Rough figures, taken from calculations and perturbed at random

When the Cl_Te-Cl_Te complex in sphalerite zinc telluride is calculated with approximate hybrid DFT (HSE06) (remark: the host may rearrange around Cl_Te–Cl_Te(0)), the transition level above valence band (+2/0) is 1.59 eV.

When the V_N-Al_Si complex in sinoite (disilicon dinitride oxide) is calculated with approximate hybrid DFT (HSE06) (remark: Al_Si–v_N can rearrange into a lower defect), the transition level above valence band (-1/-2) is 4.91 eV.

When C on Al's site next to Y on Al's site in α-Al2O3 (space group R-3c) is calculated with approximate hybrid DFT (HSE06) (remark: the host may rearrange around C_Al–Y_Al(+3)), the binding energy (positive if they attract) (Fermi level at the valence band's top) is 0.44 eV.

We ran approximate hybrid DFT (HSE06) on interstitial chlorine (Cl_i) diffusion in magnesium oxide (space group Fm-3m) (rock-salt, charge state +1) and found that its migration barrier (in all three dimensions) is 2.39 eV.

When interstitial hydrogen (H_i) diffusion in germanium dioxide (space group P3_121) (α-quartz, charge state +1) is calculated with approximate DFT (r2SCAN), the migration barrier (in all three dimensions) is 0.7 eV.

When the N_O-Al_Y complex in C-type yttrium oxide is calculated with approximate hybrid DFT (HSE06), the transition level above valence band (+4/+3) is 0.96 eV.

When interstitial fluorine (F_i) diffusion in silicon carbide (space group P6_3mc) (4H, charge state -1) is calculated with approximate DFT (r2SCAN), the migration barrier (within the (0 0 1) plane) is 2.39 eV.

When the Au_Si-Al_Si complex in c-silicon is calculated with approximate hybrid DFT (HSE06), the binding energy (positive if they attract) (Fermi level at the conduction band's bottom) is 0.69 eV.